According to ML-r²SCAN, a (110)-oriented surface of tetragonal Li4Mg2CuNiSb4 (space group I-42d, no. 122) has an adsorption energy of OOH by r2SCAN of 2.61 eV.
According to ML-RPBE, a (100)-oriented surface of tetragonal SrRhGe3 (space group I4mm, no. 107) has an adsorption energy of S by RPBE of -1.44 eV.
According to ML-r²SCAN, the (01-15) surface of Ga3Se2 (space group R-3m) has an adsorption energy of H by r2SCAN of 0.16 eV.
At the ML-RPBE level, the (100) surface of SiC7 (space group P-43m) shows an adsorption energy of H by RPBE of -0.80 eV.
At the ML-RPBE level, a (121)-oriented surface of orthorhombic MgScHf2N4 (space group Imma, no. 74) shows an adsorption energy of O by RPBE of -0.27 eV.
According to ML-r²SCAN, a (210)-oriented surface of cubic Ta6NiOs (space group Pm-3, no. 200) has an adsorption energy of H by r2SCAN of -1.09 eV.
According to ML-r²SCAN, a (131)-oriented surface of orthorhombic Ag2Ir (space group Cmcm, no. 63) has an adsorption energy of H by r2SCAN of -0.55 eV.
At the ML-RPBE level, a (31-1)-oriented surface of monoclinic CoNi4Be (space group P21/c, no. 14) shows an adsorption energy of O by RPBE of -0.27 eV.
At the ML-RPBE level, the (100) surface of Sc6SbS5 (space group C2/m) shows an adsorption energy of OH by RPBE of -1.22 eV.
According to ML-RPBE, a (11-20)-oriented surface of hexagonal LaAu3 (space group P63/mmc, no. 194) has an adsorption energy of N by RPBE of 0.93 eV.
At the ML-BEEF-vdW, on RPBE's structures level, a (01-12)-oriented surface of rhombohedral Mg4Pd3Cu (space group R-3m, no. 166) shows an adsorption energy of CH3 by BEEF-vdW of 0.83 eV.
At the ML-r²SCAN level, a (001)-oriented surface of monoclinic VNiB (space group C2, no. 5) shows an adsorption energy of H by r2SCAN of -0.87 eV.
At the ML model of the study of adsorption in HSE06 (starting from r2SCAN's structures) level, a (10-10)-oriented surface of trigonal LaYGa2O6 (space group P31m, no. 157) shows an adsorption energy of H by HSE06 of 0.27 eV.
At the ML-BEEF-vdW, on RPBE's structures level, the (121) surface of Ir4Ni16OsRh19 (space group I-4) shows an adsorption energy of CO by BEEF-vdW of -1.96 eV.
According to an ML model of the study of adsorption in HSE06 (starting from r2SCAN+rVV10's structures), a (11-20)-oriented surface of rhombohedral Hf3MoN6 (space group R3m, no. 160) has an adsorption energy of O by HSE06 of 0.74 eV.
According to ML-RPBE, a (10-10)-oriented surface of trigonal Ni4Cu5 (space group P-3m1, no. 164) has an adsorption energy of H by RPBE of -0.41 eV.